Surrogate-model predictions

- zinc-blende silicon carbide, Bi_C–Ge_C pair: estimated HSE06 binding energy of the complex (positive means attraction) for Bi_C[+1] + Ge_C[0] → (Bi_C-Ge_C)[+1] -0.18 eV